ML-HSE06 gives H at an interstitial site in potassium technetium oxide (KTcO4) in I41/a, tetragonal (remark: further charges may be stable) a (0/+) thermodynamic transition level above the valence band edge of 3.12 eV.

ML-r²SCAN, quasi-harmonic to first order gives lanthanum cobalt nickel nitride (LaCoNiN2) in P4/nmm, tetragonal a r2SCAN-calculated average linear thermal expansivity at T = 300 K of 10.3 10⁻⁶/K.

ML-r²SCAN+rVV10 gives a film of Cr (110) on CuAl2-type Ni2B (101) (remark: this method failed a lab check) a W_sep of 4.54 J m-2.

ML-r2SCAN predicts that a (1 1 0) slab of intermetallic Cu3In in Pm-3m, cubic has a surface energy per unit area of 1.24 J m-2.

ML-r2SCAN predicts that La2PtHf3Ga4 in P-4m2 has a bare plasma frequency ωpl of 2.50 eV.

ML-r²SCAN+rVV10 with HSE06 band edges predicts that Im-3m V (110) on top of Pnnm RuAs2 (101) (remark: this method failed a lab check) has an Ec − EF at the interface of 0.41 eV.

ML-r²SCAN+rVV10 gives copper magnesium aluminum telluride (CuMgAlTe3) in Cc, monoclinic a predicted bandgap energy of 1.75 eV.

ML-HSE06 predicts that a (1 2 0) slab of Mg12Te9SeS2 in Pmn21, orthorhombic (from the bulk band edges) has an ionization potential (IP) of 6.31 eV.

ML-r2SCAN predicts that a neutral Ni vacancy in Ni2Ge2Sb in P63/mmc, hexagonal (Ni-rich conditions) has a formation enthalpy of 1.11 eV.

ML-r2SCAN predicts that a (0001) slab of lanthanum scandium sulfide (LaSc2S3) in P-3m1, trigonal has a surface energy per unit area of 1.20 J m-2.

ML-r2SCAN gives β-Ga2O3 (001) covered by Zr5Ge3 an interfacial energy σ of -2.10 J m-2.

ML-r2SCAN gives crystalline HfNbN2 on amorphous SiO2 (remark: a learned potential made the glass) an unrelaxed W_sep of 0.48 J m-2.

ML-r2SCAN predicts that thallium indium sulfide (TlIn5S8) in C2/m, monoclinic has a modulus of rigidity of 19.7 GPa.

ML-r2SCAN predicts that Cu6Au2Ga in C2/m has a ΔEf of -0.04 eV/atom.

ML-GW (G0W0@r²SCAN) predicts that Zn2AlVN4 in I-4 has a predicted bandgap energy of 2.96 eV.

ML-r2SCAN predicts that potassium lead calcium chloride (K8Pb3CaCl16) in C2/m, monoclinic has an optical dielectric constant calculated with r2SCAN of 2.73.

ML-r2SCAN gives magnesium nickel manganese oxide (Mg14NiMnO16) in Pmmm, orthorhombic a CBM effective mass of 13.3 mₑ.

ML-r2SCAN predicts that Zn and Sc on each other's sites in Sc3Zn4PdPt4Au6 in Imma (charge: 0) has an E_f (close antisite pair) of 0.49 eV.

ML-r²SCAN+rVV10 gives the Mg (0001)/single-layer antimonene contact an unrelaxed work of adhesion of 0.48 J m-2.

ML-r2SCAN gives amorphous Ta85Nb15 oxide (remark: a learned potential made the glass) a static relative permittivity of 20.2.

ML-PBEsol+U gives tantalum vanadium oxide (TaVO4) in I41md, tetragonal (remark: without LO-TO splitting) a maximum zone-center phonon frequency (no LO-TO splitting) of 833 1/cm.

ML-r2SCAN predicts that KSc(CN2)2 in Pmn21 has a CBM effective mass of 2.19 mₑ.

ML-r2SCAN predicts that scandium platinum indium germanide (Sc2Pt4InGe) in Amm2, orthorhombic has a modulus of rigidity of 53 GPa.

ML-r2SCAN predicts that intermetallic SrAuIn6 in P4/mmm, tetragonal has a predicted bandgap energy of 0.00 eV.

ML-HSE06 gives a B vacancy in Ba3(BO3)As in P63/mmc, hexagonal (remark: further charges may be stable) a (0/+) thermodynamic transition level above the valence band edge of 0.49 eV.

ML-r2SCAN gives intermetallic Pu12RhPd6 in I422, tetragonal a ΔEf of -0.50 eV/atom.

ML-r2SCAN gives a (0 1 0) slab of ruthenium rhodium silicide (Ru2Rh3Si5) in Cm, monoclinic a work function of 4.77 eV.

ML-r²SCAN+rVV10 gives amorphous La57Cu22Al21 oxide (remark: a learned potential made the glass) a Young's modulus of 84 GPa.

ML-r²SCAN with HSE06's shift predicts that amorphous In23Se77 (remark: a learned potential made the glass; this method failed a lab check) has a predicted Tauc optical gap of 1.28 eV.

ML-HSE06 gives a (0001) slab of Bi3Nb3TeO14 in R3, rhombohedral (from the bulk band edges) an ionization potential (IP) of 6.36 eV.

ML-r2SCAN gives Fe71Hf11Co11B7 glass (remark: a learned potential made the glass; the modulus is about 15% above a fully relaxed glass's) a Young's modulus of 142 GPa.

ML-r²SCAN with HSE06's shift predicts that amorphous Zr0.71Al0.29O0.87N0.66 (remark: a learned potential made the glass; this method failed a lab check) has a predicted Tauc optical gap of 3.31 eV.